Rough figures, taken from calculations and perturbed at random

Within approximate HSE06, Si on Al's site next to Y on Al's site in α-Al2O3 (space group R-3c) is found to have a complex binding energy for (Si<sub>Al</sub>–Y<sub>Al</sub>)<sup>-</sup> from Si<sub>Al</sub><sup>-</sup> + Y<sub>Al</sub><sup>0</sup> (positive means attraction) of 1.08 eV.
Within approximate HSE06, the (In<sub>Ga</sub> + Sn<sub>Ga</sub>) complex in wurtzite gallium nitride (space group #186) is found to have a complex binding energy for (In<sub>Ga</sub>–Sn<sub>Ga</sub>)<sup>+</sup> from In<sub>Ga</sub><sup>0</sup> + Sn<sub>Ga</sub><sup>+</sup> (positive means attraction) of -0.06 eV.
The (Zn<sub>Si</sub> + Fe<sub>i</sub>) complex in silicon-I was studied in approximate HSE06, where its complex binding energy for Fermi energy at mid-gap (positive means attraction) equals 1.55 eV.
Within approximate HSE06, the (C<sub>O</sub> + N<sub>O</sub>) complex in monoclinic hafnium oxide (remark: a level of C_O–N_O may be missing) is found to have a complex binding energy for (C<sub>O</sub>–N<sub>O</sub>)<sup>2+</sup> from C<sub>O</sub><sup>3+</sup> + N<sub>O</sub><sup>-</sup> (positive means attraction) of 3 eV.
The (C<sub>O</sub> + Mg<sub>Si</sub>) complex in α-quartz silica was studied in approximate HSE06 (remark: the host may rearrange around Mg_Si(0)), where its complex binding energy for (C<sub>O</sub>–Mg<sub>Si</sub>)<sup>0</sup> from C<sub>O</sub><sup>0</sup> + Mg<sub>Si</sub><sup>0</sup> (positive means attraction) equals 4.56 eV.
Within approximate HSE06, the (Mg<sub>Si</sub> + F<sub>i</sub>) complex in 4H-silicon carbide is found to have a complex binding energy for (Mg<sub>Si</sub>–F<sub>i</sub>)<sup>-</sup> from Mg<sub>Si</sub><sup>2-</sup> + F<sub>i</sub><sup>+</sup> (positive means attraction) of 2.21 eV.